Calculated results with some random noise added

## wurtzite GaN in P63mc, Mg on Ga's site next to P on N's site
approximate HSE06 results
remark: Mg_Ga–P_N(+5) may not be converged; Mg_Ga–P_N can rearrange into a lower defect
E$_{bind}$ (positive if bound) for Mg$_{Ga}$[0] + P$_{N}$[+] + 4 h⁺ ⇌ (Mg$_{Ga}$-P$_{N}$)[5+]: 3.56 eV

## monoclinic ZrO$_{2}$ in #14, substitutional yttrium on the zirconium site
approximate HSE06 results
remark: the host may rearrange around Y_Zr(+1)
transition level ε(+/0) measured from the VBM: 0.31 eV

## 2H-WSe$_{2}$ in #194, hydrogen interstitial paired with substitutional nitrogen on the selenium site
approximate HSE06 results
E$_{bind}$ (positive if bound) for Fermi level in the middle of the gap: 2.26 eV

## Cu in #225, palladium–vacancy pair moving on the copper sublattice, fcc
approximate r2SCAN results
migration energy (E$_{m}$) for three-dimensional transport: 1.05 eV

## Ga2O3 in C2/m, Mg migration by the vacancy mechanism, β-phase, on Ga's site, paired with a vacancy of Ga, charge -4
approximate r2SCAN results
remark: The guest and the vacancy have formal charges of one sign, so they may repel, and be kept together only by the definition
migration barrier along [0 1 0]: 1.99 eV

## α-Al2O3 in R-3c, Ge on Al's site next to Ti on Al's site
approximate HSE06 results
E$_{bind}$ (positive if bound) for Ge$_{Al}$[-] + Ti$_{Al}$[0] ⇌ (Ge$_{Al}$-Ti$_{Al}$)[-]: 0.31 eV

## Ru in #194, zirconium–vacancy pair moving on the ruthenium sublattice, hcp
approximate r2SCAN results
migration energy (E$_{m}$) for three-dimensional transport: 2.61 eV

## diamond cubic Si, substitutional selenium dopant paired with a substitutional sulfur dopant
approximate HSE06 results
transition level ε(+/0) measured down from the CBM: 0.77 eV

## InGaZnO4 in P2/m, Ga on Zn's site next to interstitial H, an ordered alloy
approximate HSE06 results
remark: at or just beyond a band edge in HSE06
transition level ε(2+/0) measured from the VBM: 3.14 eV

## CdTe in #216, tungsten interstitial migration, zinc-blende, q=+1, unpaired electrons: 3
approximate r2SCAN results
remark: The search reached its limit of time before it had tried every likely hop, so a lower path is likelier than usual; If the spin changes on the way, to 5 unpaired electrons, the barrier in r2SCAN could be as low as 0.75 eV
migration energy (E$_{m}$) for three-dimensional transport: 0.47 eV

## α-quartz SiO$_{2}$, substitutional zirconium on the silicon site paired with substitutional fluorine on the oxygen site
approximate HSE06 results
E$_{bind}$ (positive if bound) for F$_{O}$[-] + Zr$_{Si}$[0] ⇌ (F$_{O}$-Zr$_{Si}$)[-]: 1 eV

## cubic Sc$_{2}$O$_{3}$ in #206, scandium monovacancy paired with substitutional aluminum on the scandium site
approximate HSE06 results
E$_{bind}$ (positive if bound) for neutral defects: 1.2 eV

## h-BN in #194, nitrogen monovacancy paired with a boron-on-nitrogen antisite
approximate HSE06 results
E$_{bind}$ (positive if bound) for B$_{N}$[0] + V$_{N}$[+] ⇌ (B$_{N}$-V$_{N}$)[+]: 0.87 eV

## wurtzite AlN in #186, substitutional lithium on the aluminum site paired with substitutional carbon on the nitrogen site
approximate HSE06 results
remark: C_N–Li_Al can rearrange into a lower defect
E$_{bind}$ (positive if bound) for C$_{N}$[-] + Li$_{Al}$[2-] ⇌ (C$_{N}$-Li$_{Al}$)[3-]: -1.27 eV

## molybdenite (MoS$_{2}$) in #194, molybdenum monovacancy paired with substitutional titanium on the molybdenum site
approximate HSE06 results
remark: Ti_Mo–v_Mo(-3) may not be converged
transition level ε(2-/3-) measured from the VBM: 0.21 eV

## cubic Y2O3 in Ia-3, F on O's site next to Hf on Y's site
approximate HSE06 results
E$_{bind}$ (positive if bound) for F$_{O}$[+] + Hf$_{Y}$[+] ⇌ (F$_{O}$-Hf$_{Y}$)[2+]: -0.82 eV

## HfZrO$_{4}$ in #7, substitutional silicon on the hafnium site paired with substitutional lanthanum on the zirconium site, ordered alloy phase
approximate HSE06 results
remark: some electrons of Si_Hf(-2) may be the host's own
E$_{bind}$ (positive if bound) for Fermi level at the conduction band minimum: -0.6 eV

## 4H-SiC, substitutional vanadium on the silicon site paired with substitutional scandium on the silicon site
approximate HSE06 results
E$_{bind}$ (positive if bound) for Sc$_{Si}$[-] + vanadium$_{Si}$[+] ⇌ (Sc$_{Si}$-vanadium$_{Si}$)[0]: 0.63 eV

## anatase TiO$_{2}$ in #141, oxygen monovacancy paired with substitutional nitrogen on the oxygen site
approximate HSE06 results
remark: N_O–v_O(+1) is lower with its parts further apart; a level of N_O–v_O may be missing
E$_{bind}$ (positive if bound) for Fermi level at the conduction band minimum: 0.26 eV

## monoclinic HfO2 in P21/c, Ca on Hf's site next to Ca on Hf's site
approximate HSE06 results
remark: the host may rearrange around Ca_Hf–Ca_Hf(0); the host may rearrange around Ca_Hf(0)
E$_{bind}$ (positive if bound) for neutral defects: 0.7 eV

## alpha-quartz GeO2 in P3121, vacancy of O next to a vacancy of O
approximate HSE06 results
E$_{bind}$ (positive if bound) for V$_{O}$[0] + V$_{O}$[0] ⇌ (V$_{O}$-V$_{O}$)[0]: -0.19 eV

## Ni in #225, cobalt–vacancy pair moving on the nickel sublattice, fcc
approximate r2SCAN results
migration energy (E$_{m}$) for three-dimensional transport: 1.23 eV

## beta-Si$_{3}$N$_{4}$, hydrogen interstitial paired with substitutional phosphorus on the silicon site
approximate HSE06 results
E$_{bind}$ (positive if bound) for P$_{Si}$[+] + H$_{i}$[+] ⇌ (P$_{Si}$-H$_{i}$)[2+]: -0.81 eV

## diamond-cubic Ge, oxygen interstitial paired with a substitutional tin dopant
approximate HSE06 results
E$_{bind}$ (positive if bound) for Sn$_{Ge}$[0] + O$_{i}$[0] ⇌ (Sn$_{Ge}$-O$_{i}$)[0]: -0.19 eV